- sodium aluminum oxide Na<sub>3</sub>AlO<sub>4</sub> (space group Pmn2<sub>1</sub>, #31): ML-r²SCAN+U ΔH<sub>f</sub> -2.00 eV per atom
- Ba3Ge2Se2 (space group P2/c): ML-HSE06 ΔH<sub>f</sub> -1.47 eV per atom
- Fm-3m BaO(100) on I41/a NbO2(100): ML-r²SCAN+rVV10 (remark: this method failed a lab check) W<sub>sep</sub> 0.85 J/m2
- Hf2ZrIr (space group P4/mmm): ML-r²SCAN modulus of elasticity in shear 60 GPa